Machine-learning estimates, not calculations

Formula; Functional; Remark; Work of separation [J/m²]
PtTe2(0001) [P-3m1]/Sc2O2S(0001) [P63/mmc] junction; ML-estimated r²SCAN+rVV10; this method failed a lab check: work of separation; 0.28
Pt(001)/NiGe(111) interface; ML-estimated r²SCAN+rVV10; this method has passed no lab check, and failed one on pairs that react; 3.99
TaNi2(110) [I4/mmm]/Sm2O2Se(01-11) [P-3m1] junction; ML-estimated r²SCAN+rVV10; this method failed a lab check: work of separation; 1.87
K(110)/Ta2Si(112) interface; ML-estimated r²SCAN+rVV10; this method has passed no lab check, and failed one on pairs that react; 1.1
Ta2C(01-11) [P-3m1]/Pt(111) [Fm-3m] junction; ML-estimated r²SCAN+rVV10; -; 4.83
Cmcm YGe(001) on P63/mmc AuSn(10-11); ML-estimated r²SCAN+rVV10; -; 1.91
Pm-3m K3OI(100) on Pm-3m BaZrO3(100); ML-estimated r²SCAN+rVV10; -; 1.82
HfSi(110) [Pnma]/Cu2ZnGeS4(001) [I-42m] junction; ML-estimated r²SCAN+rVV10; this method failed a lab check: work of separation; 1.34
Ni3P(110) [I-4]/CaCd2P2(0001) [P-3m1] junction; ML-estimated r²SCAN+rVV10; this method failed a lab check: work of separation; 1.35
WSi2(001) [I4/mmm]/BaSiF6(10-10) [R-3m] junction; ML-estimated r²SCAN+rVV10; this method failed a lab check: work of separation; 0.37
IrGe(001) [Pnma]/MgMoN2(10-10) [P63/mmc] junction; ML-estimated r²SCAN+rVV10; this method failed a lab check: work of separation; 1.98
LaGa2(10-11) [P6/mmm]/Cu2CdGeS4(010) [Pmn21] junction; ML-estimated r²SCAN+rVV10; this method failed a lab check: work of separation; 1.21
Ag(100) [Fm-3m]/InSe(0001) [P63/mmc] junction; ML-estimated r²SCAN+rVV10; this method failed a lab check: work of separation; 0.61
Be(0001) on S-ended Ti2SC(0001) (211 MAX structure); ML-estimated r²SCAN+rVV10; this method has passed no lab check, and failed one on pairs that react; 1.5
I4/mcm CoSn2(110) on P2/c ScTaO4(010); ML-estimated r²SCAN+rVV10; this method failed a lab check: work of separation; 0.54
NiSb(10-10) [P63/mmc]/CuAu(110) [P4/mmm] junction; ML-estimated r²SCAN+rVV10; -; 1.79
P63mc AlN(10-10) on P-3m1 Sm2O2Se(01-11); ML-estimated r²SCAN+rVV10; -; 1.43
TiSe(10-10) [P63/mmc]/BaAl2Te4(100) [P4/nbm] junction; ML-estimated r²SCAN+rVV10; this method failed a lab check: work of separation; 0.51
RbNdS2(10-14) [R-3m]/Ga2O3(100) [C2/m] junction; ML-estimated r²SCAN+rVV10; -; 0.6
BiOBr(001) [P4/nmm]/Cu2S(101) [P43212] junction; ML-estimated r²SCAN+rVV10; -; 0.32
InSe(0001) [R3m]/K3Bi(0001) [P63/mmc] junction; ML-estimated r²SCAN+rVV10; -; 0.34
Ba2ZnN2(110) [I4/mmm]/Mg3Nb6O11(01-12) [P-3m1] junction; ML-estimated r²SCAN+rVV10; -; 2.03
NiAl(110) [Pm-3m]/Ga2Te5(100) [I4/m] junction; ML-estimated r²SCAN+rVV10; this method failed a lab check: work of separation; 0.67
I4mm BaSrTi2O6(110) [perovskite (100)] on P-4m2 AlInP2(112) [zincblende (110)]; ML-estimated r²SCAN+rVV10; -; 0.97